Calculated results with some random noise added

crystal, case, functional, remark, result
zinc-blende GaAs, As at a site normally held by Ga with In occupying one Ga site as its nearest neighbour, approximate HSE06, -, energy gain upon As_Ga(+1) + In_Ga(0) → As_Ga–In_Ga(+1) -0.09 eV
polar orthorhombic HfO2, nearest-neighbor pair of nitrogen substituting for oxygen and lanthanum substituting for hafnium, approximate HSE06, La_Hf–N_O(+4) has rearranged away from the named sites; La_Hf–N_O(+4) may not be converged; the host may rearrange around N_O(+5); N_O(+5) may not be converged, binding energy (positive if they attract) (La_Hf(-1) + N_O(+5) → La_Hf–N_O(+4)) 2.07 eV